Learned estimates of DFT results for known or invented materials.

amorphous Zr18.2Nb8.6Hf5.1O68.1 | ML-r²SCAN+rVV10 (remark: a learned potential made the glass) | Young's modulus of elasticity: 124 GPa